{"formula": "Ca3 Nb6 O11", "sg": "P-3m1", "xc": "ML-r²SCAN shifted to the HSE06 gap", "ideal solar cell efficiency for a 0.5 μm thick absorber with direct absorption only [%]": 18}
{"formula": "Cu3 N5 O6", "sg": "P4_2mc", "xc": "ML-r²SCAN shifted to the HSE06 gap", "ideal solar cell efficiency for a 0.5 μm thick absorber with direct absorption only [%]": 12}
{"formula": "Pb5Hf3Ti2O15", "sg": "R3m", "xc": "ML-r²SCAN shifted to the HSE06 gap", "ideal solar cell efficiency for a 0.5 μm thick absorber with direct absorption only [%]": 0}
{"formula": "Cd1 Na2 O4 Ti1", "sg": "P2/m", "xc": "ML-r²SCAN shifted to the HSE06 gap", "ideal solar cell efficiency for a 0.5 μm thick absorber with direct absorption only [%]": 0}
{"formula": "Cr2 K1 La1 O4 S4", "sg": "P1", "xc": "ML-r²SCAN shifted to the HSE06 gap", "ideal solar cell efficiency for a 0.5 μm thick absorber with direct absorption only [%]": 21}
{"formula": "Ba2 Sc1 Te5 Y1", "sg": "Cmc2_1", "xc": "ML-r²SCAN+rVV10 shifted to the HSE06 gap", "ideal solar cell efficiency for a 0.5 μm thick absorber with direct absorption only [%]": 16}
{"formula": "ordered Cs0.25Na0.75Cl", "sg": "Cmcm", "xc": "ML-r²SCAN shifted to the HSE06 gap", "ideal solar cell efficiency for a 0.5 μm thick absorber with direct absorption only [%]": 0}
{"formula": "Cs4U3Mo3O20", "sg": "P1", "xc": "ML-r²SCAN shifted to the HSE06 gap", "ideal solar cell efficiency for a 0.5 μm thick absorber with direct absorption only [%]": 0}
{"formula": "Na3SbS3 (trisodium thioantimonite)", "sg": "P2_13", "xc": "ML-r²SCAN shifted to the HSE06 gap", "ideal solar cell efficiency for a 0.5 μm thick absorber with direct absorption only [%]": 2}
{"formula": "As1 Cu1 Na1 S3", "sg": "P2_1/c", "xc": "ML-r²SCAN+rVV10 shifted to the HSE06 gap", "ideal solar cell efficiency for a 0.5 μm thick absorber with direct absorption only [%]": 15}
{"formula": "Bi3 Ni6 O14", "sg": "P1", "xc": "ML-r²SCAN shifted to the HSE06 gap", "ideal solar cell efficiency for a 0.5 μm thick absorber with direct absorption only [%]": 25}
{"formula": "Br2 K4 Se1", "sg": "I4_1/amd", "xc": "ML-r²SCAN+rVV10 shifted to the HSE06 gap", "ideal solar cell efficiency for a 0.5 μm thick absorber with direct absorption only [%]": 2}